Rough figures, taken from calculations and perturbed at random

monoclinic HfO2 (P21/c), complex of Nb substituting for Hf and Sn substituting for Hf | approximate HSE06 | (+1/0) level measured from the valence band maximum 3.52 eV
hafnon (HfSiO4), vacant O site with the Al_Si substitutional defect as its nearest neighbour | approximate HSE06 | pair binding energy at total charge +2 1.27 eV
β-Ga2O3, 1NN complex of Li at an interstitial site with Zn occupying one Ga site | approximate HSE06 | pair binding energy at total charge 0 0.7 eV
wurtzite GaN (P63mc), complex of a C atom occupying a N site and S in place of one N atom | approximate HSE06 | +1/0 ionization level above the VBM 0.98 eV
monoclinic ZrO2 (P21/c), complex of niobium in place of one zirconium atom and a scandium atom occupying a zirconium site | approximate HSE06 | E(-1/-2) − E_VBM 4.51 eV
wurtzite AlN, Si at a site normally held by Al with the Al vacancy as its nearest neighbour | approximate HSE06 | ε(+1/0) referenced to the valence band edge 1.28 eV
alpha-Al2O3 (R-3c), C_Al-Zr_Al pair | approximate HSE06 (remark: C_Al–Zr_Al(-3) has rearranged away from the named sites; the host may rearrange around C_Al–Zr_Al(-3); C_Al–Zr_Al(-4) has rearranged away from the named sites; the host may rearrange around C_Al–Zr_Al(-4)) | (-3/-4) level measured from the valence band maximum 6.02 eV
bulk 2H-WSe2, nearest-neighbour configuration of the W monovacancy and a vacant W site | approximate HSE06 (remark: the host may rearrange around v_W–v_W(-1)) | -1/-2 level below the conduction band minimum 0.43 eV